Estimated by a model fitted to DFT

compound	space group	system	functional	remark	(-/2-) CTL above the VBM [eV]
monoclinic HfO2	P21/c	As on O's site next to Ta on Hf's site	ML-estimated HSE06	shallow levels aren't counted	5.24